Values estimated by a neural network.

Formula, Theory, Remark, Electron barrier [eV]
Ti0.8Nb0.2O2.1/Si interface, ML-r2SCAN with hybrid band edges, a learned potential made the glass; this method failed a lab check, 0.12